Neural-network predictions for materials that may not exist (not simulated directly).

ML-DFT (r2SCAN) run on Ti4ZnN2 in R-3 finished: E_f = -1.2 eV/atom